According to ML-r2SCAN+U, ScFeCoBiF₁₂ (space group P2₁, monoclinic) has a mean phonon frequency of 267 cm-1.
According to ML-r2SCAN, Ti4Pb (space group P-3) has a highest plasma frequency of 1.80 eV.
According to ML-r2SCAN, Hf₂Ag₉In (space group P4/mmm, tetragonal) has a states at Fermi level of 0.430 per eV per atom.
According to ML-r2SCAN, PdHfF₆ (space group R3̄, rhombohedral) has a transverse sound speed of 1.83 km/s.
According to ML-r2SCAN+rVV10, Ba4Np2BeCu3S10 (space group C2/m) has a density of 5.51 g/cm³.
At the ML-r2SCAN level, ordered Nb₅Al₁.₅In₂.₅Zn (space group I4/mmm, tetragonal) shows an elastic constant (C66) of 87.7 GPa.
At the ML-r2SCAN+rVV10 level, cubic HfN (100) grown on cubic Co₂MnGa (100), coincidence cell 2 shows a contact potential of -2.07 eV.
At the ML-r2SCAN level, Sc₉Ta₂Co₂Cu₃ (space group Cm, monoclinic) shows a longitudinal sound speed of 4.72 km/s.
At the ML-r2SCAN+rVV10 level, PbS₂ (space group Pnnm, orthorhombic) shows a predicted least direct gap of 0.82 eV.
At the ML-r2SCAN level, RaTiN₂ (space group I4̄2d, tetragonal) shows a gap slope with pressure of 3 meV/GPa.
According to ML-r2SCAN, AuAlF₆ (space group R3̄, rhombohedral) has a Debye temperature of the mean phonon frequency of 608 K.
At the ML-r2SCAN level, Ag₃Au₅In (space group C2/m, monoclinic) shows a Young's modulus of 64 GPa.